Surrogate-model predictions

Q: What does ML-predicted r²SCAN+rVV10 give for P6/mmm CoSn(0001) on F-43m BeSe(110) (remark: this method failed a lab check: work of separation)?
A: The work of separation is 1.13 J m-2.

Q: What does ML-predicted r²SCAN+rVV10 give for marcasite-type CuSe$_{2}$ (010) grown on tetragonal CuInSe$_{2}$ (101) (remark: this method failed a lab check: work of separation)?
A: The work of separation is 0.3 J m-2.

Task: estimate the ML-predicted r²SCAN+rVV10 result for Sr (001) on a Mo-ended Mo$_{3}$Si (110) (A15 type) substrate (remark: this method has passed no lab check, and failed one on pairs that react).
Answer: work of separation 2.28 J m-2

Task: estimate the ML-predicted r²SCAN+rVV10 result for cubic YPt$_{3}$ (111) grown on rhombohedral Ni$_{3}$Se$_{2}$ (10-11).
Answer: work of separation 1.93 J m-2

Q: What does ML-predicted r²SCAN+rVV10 give for L12 NbIr$_{3}$ (111) grown on cubic ZnS (110) (remark: this method failed a lab check: work of separation)?
A: The work of separation is 1.82 J m-2.

Q: What does ML-predicted r²SCAN+rVV10 give for tetragonal CuAl$_{2}$ (211) grown on hexagonal Ti (0001)?
A: The work of separation is 3.8 J m-2.

Q: What does ML-predicted r²SCAN+rVV10 give for NaTl-type LiGa (111) grown on bcc Mo (110)?
A: The work of separation is 2.75 J m-2.

Q: What does ML-predicted r²SCAN+rVV10 give for Y (0001) on a Ta-ended TaN (0001) (ε-TaN structure) substrate (remark: this method has passed no lab check, and failed one on pairs that react)?
A: The work of separation is 4.13 J m-2.